Machine-learning estimates, not calculations

Task: estimate the ML-predicted HSE06 result for the nearest-neighbour pair of a single Al atom replacing B and one Sn atom in place of a host B atom in h-BN.
Answer: binding energy (positive if they attract) (Al_B(-1) + Sn_B(-1) → Al_B–Sn_B(-2)) 0.32 eV

Q: What does ML-predicted HSE06 give for the As_C-N_Si pair in 3C-SiC (space group F-43m) (remark: shallow levels aren't counted)?
A: The +2/+1 ionization level above the VBM is 1.18 eV.

Q: What does ML-estimated HSE06 give for Cl on N's site next to Sn on Al's site in wurtzite AlN?
A: The binding energy at E_F = the valence band's top is -1.44 eV.

Q: What does ML-predicted HSE06 give for a complex of Bi replacing a Si atom and interstitial Na in diamond cubic Si (space group Fd-3m)?
A: The binding energy (positive if they attract) (Bi_Si(0) + Na_i(+1) → Bi_Si–Na_i(+1)) is -0.02 eV.